Estimates, from a fitted model

# ML-estimated band gap [electron-volts]; ML-estimated formation enthalpy [eV atom⁻¹]; ML-estimated volume per atom V₀ [Å³]
Ag0.4Li1.6Te: 2.66 -0.97 23.5
Ti4Cd0.25Ba0.75Cu3O12: 1.75 -2.55 10.45
Cd0.8Ba0.2In2Se4: 1.76 -0.75 28.7
AgCoSe2: 0.42 -0.29 18.99
La2PbS4: 1.95 -1.91 24.4
Ba0.86Sr0.14MnO3: 2.31 -2.59 13.07
CaP: 1.11 -1.23 24.3
Tl3Sb0.3B0.7S3: 1.76 -0.40 25.7
Cs2Zn(SiTe3)2: 1.79 -0.64 36.7
H7SeIO10 (P-1): 4.01 -0.75 10.67
Al0.7Co0.3N: 2.45 -1.11 10.39
Sr2CrO5: 1.80 -2.67 15.36
Li2Zn0.05Ba0.95Ge3Se8: 2.20 -0.87 26.1
LiFeTe2O8: 2.51 -1.43 11.24
Tl5Ag14Se10: 0.72 -0.20 23.1
Hf0.05Zr0.95Se2: 1.10 -1.51 25.1
BaTa2V2S11: 0.66 -1.11 22.4
Y2Te4Cd: 1.19 -1.30 33.8
GdAs2: 0.57 -1.07 22.4
Sc2Hg2S5: 1.86 -1.28 22.5
Cu2WSe1.2O2.8: 2.04 -1.15 16.49
Sr2Ni0.08Zn0.92TeO6: 4.09 -2.35 12.52
HfHg6As4Br6: 1.66 -0.57 27.9
CrSI: 1.23 -0.75 25.0